# ML estimates

Calculations on BAs(110) contacted by Lu$_3$Si$_5$ with ML-DFT (r2SCAN) yield a specific interface energy γ$_i$ of 0.3 J m-2.

Calculations on the tellurium–gadolinium anti-site defect pair in Gd$_4$Te$_7$ [P$\bar{4}$m2] (charge: 0) with ML-r²SCAN+rVV10 yield a formation energy of a close antisite pair of 3.5 eV.

With ML-DFT (r2SCAN), we obtain for Cr$_2$N$_3$V$_2$ [C2/m] a formation enthalpy of -0.9 eV atom⁻¹.

With ML-DFT (r2SCAN), we obtain for C$_{10}$CsGaMn$_6$Si [P4/nmm] a bulk modulus B of 79 GPa.